The H interstitial in CdP4Si2Zn (I-4) (Δμ at the growth limit of lowest defect ΔH_f) was studied in ML-r2SCAN with HSE06 band edges (remark: further charges may be stable), where its formation energy with Fermi level at valence band top (charge -1) equals 3.37 eV.

Within ML-r2SCAN with HSE06 band edges, N on O's site in MgTiO3 (R-3) (in the growth that favours it most) (remark: further charges may be stable) is found to have a formation energy with Fermi level at valence band top (charge -1) of 4.88 eV.